1. Mn in Pt at 500 K: ML-DFT (r2SCAN) GB segregation free energy 0.09 eV
2. lead(111) coating on beryllium oxide (10−10) (wurtzite structure): ML-r2SCAN+rVV10 (remark: this method failed a lab check) work of separation W_sep 0.35 J m-2